Rough figures, taken from calculations and perturbed at random.

When the PbFI/MoTe₂ vdW heterojunction (remark: this method failed a lab check: barrier for holes) is treated with approximate r²SCAN+rVV10 with HSE06 band edges, the valence band lineup (bottom layer measured from the top layer) is about 2.09 eV.
Modelling the ZrS₃/SnS₂ vdW heterojunction (remark: this method failed a lab check: barrier for holes) with approximate r²SCAN+rVV10 with HSE06 band edges, one finds that the valence band lineup (bottom layer measured from the top layer) is about -0.80 eV.
The predicted valence band lineup (bottom layer measured from the top layer) for the GeI₂/HfSe₃ vdW heterojunction (remark: this method failed a lab check: barrier for holes), using approximate r²SCAN+rVV10 with HSE06 band edges, is about 0.4 eV.
Property: valence band lineup (bottom layer measured from the top layer); system: HfNBr on GaGeTe (remark: this method failed a lab check: barrier for holes); approximate r²SCAN+rVV10 with HSE06 band edges value: about 1.40 eV.
If approximate r²SCAN+rVV10 with HSE06 band edges is used for ZrNI on MgAl2Se4 (remark: this method failed a lab check: barrier for holes), the resulting valence band lineup (bottom layer measured from the top layer) is 0.43 eV.
In the approximate r²SCAN+rVV10 with HSE06 band edges description of the PtSSe/MoTe₂ vdW heterojunction (remark: this method failed a lab check: barrier for holes), the valence band lineup (bottom layer measured from the top layer) is 0.6 eV.
Q: What is the approximate r²SCAN+rVV10 with HSE06 band edges valence band lineup (bottom layer measured from the top layer) for the Bi₂Te₂S/PtO₂ vdW heterojunction (remark: this method failed a lab check: barrier for holes)? A: -2.44 eV.
